Estimated by a model fitted to DFT

| formula | space group | case | method | result |
|---|---|---|---|---|
| TiO2 | I41/amd | F migration by the interstitial mechanism, anatase, charge -1 | surrogate HSE06 | migration barrier 0.49 eV |
| NiSi2 | - | Mn on the Si site paired with a Si vacancy, fluorite-type | ML-predicted r2SCAN | migration enthalpy 1.78 eV |